Machine-learning estimates, not calculations

estimated r2SCAN+rVV10 gives P63/mmc CrSb(0001) on P-3m1 MgBr2(0001) (remark: this method failed a lab check: work of separation) a work of separation of 0.3 J/m².

estimated r2SCAN+rVV10 gives I4/mcm Ta2Ni(211) on Ibam Ba2ZnBi2(011) (remark: this method failed a lab check: work of separation) a work of separation of 2.1 J/m².

estimated r2SCAN+rVV10 predicts that Mg(0001) on OsO2(101) (rutile structure) (remark: this method has passed no lab check, and failed one on pairs that react) has a work of separation of 2.8 J/m².

estimated r2SCAN+rVV10 gives a film of Cu2HgSiTe4(001) on potassium chloride (100) a work of separation of 0.3 J/m².

estimated r2SCAN+rVV10 predicts that Fm-3m RbCl(100) on Fm-3m Li3Sb(100) has a work of separation of 0.6 J/m².

estimated r2SCAN+rVV10 predicts that a film of K3OI(100) on beryllium telluride (110) has a work of separation of 0.5 J/m².

estimated r2SCAN+rVV10 gives Pnma PtGe(101) on C2/m TaAs2(20-1) a work of separation of 2 J/m².

estimated r2SCAN+rVV10 gives a film of IrGe4(0001) on nickel antimonide (10-10) a work of separation of 1.7 J/m².